{"compound": "trigonal La6PdRuPt2Rh2", "space_group": "P31m", "method": "ML-r²SCAN", "bulk modulus [GPa]": 79}
{"compound": "amorphous Ge20S40Se40", "method": "ML-r2SCAN+D3", "remark": "a learned potential made the glass", "estimated gap without tail states [eV]": 2.05}
{"compound": "LuNi2Cu2Al", "space_group": "Cmmm", "method": "ML-r²SCAN", "resistivity at 300 K [μΩ cm]": 10.3}
{"compound": "a-B0.53Si0.47O1.16N0.39", "method": "ML-r²SCAN", "remark": "a learned potential made the glass", "static dielectric constant": 4.20}
{"compound": "BiNiO3", "space_group": "P-1", "system": "(023) surface, from the bulk band edges", "method": "ML-r2SCAN+U", "ionization potential [eV]": 6.11}
{"compound": "monoclinic BHMo2O8", "space_group": "P2/c", "method": "ML-r²SCAN", "static permittivity": 8.8}
{"compound": "bilayer AlAgGa2Te6", "method": "ML-r2SCAN+rVV10", "remark": "this method failed a lab check", "work of separation [J/m²]": 0.286}
{"compound": "a-BaO–TiO2 (90 mol% BaO, 10 mol% TiO2)", "method": "ML-r2SCAN+rVV10", "remark": "a learned potential made the glass", "density [g/cm³]": 5.39}
{"compound": "cubic Au", "space_group": "Fm-3m", "system": "dilute S solute", "method": "ML-r²SCAN", "heat of solution from its element [eV]": 1.44}
{"compound": "tetragonal LaY2MgCo(101) surface", "space_group": "P4/mmm", "method": "ML-r²SCAN", "adsorption energy of Cl by r2SCAN [eV]": -3.13}
{"compound": "Y3AgO6", "space_group": "P-1", "system": "Dy on Ag's site", "method": "ML-r2SCAN with HSE06 band edges", "remark": "further charges may be stable; 4f levels left out", "transition level above valence band (0/-1) [eV]": 1.93}
{"compound": "Hf0.8Zr0.2O2–InAs interface", "method": "ML-r2SCAN with hybrid band edges", "remark": "a learned potential made the glass; this method failed a lab check", "electron barrier [eV]": 3.28}
{"compound": "orthorhombic K3NbSe4", "space_group": "Pnma", "system": "N substitutional on Se", "method": "ML-r2SCAN+rVV10 with HSE06 band edges", "remark": "further charges may be stable", "transition level above valence band (0/-1) [eV]": 0.88}
{"compound": "IrF3", "space_group": "R-3c", "system": "V on Ir's site, in the growth that favours it most", "method": "ML-r2SCAN with HSE06 band edges", "remark": "further charges may be stable", "formation energy with Fermi level in mid gap [eV]": 0.44}
{"compound": "amorphous In73Mg27 oxide", "method": "ML-r²SCAN", "remark": "a learned potential made the glass", "static dielectric constant": 14.6}
{"compound": "GaHfMoO6", "space_group": "P42nm", "method": "ML-r2SCAN+U", "electronic permittivity": 5.54}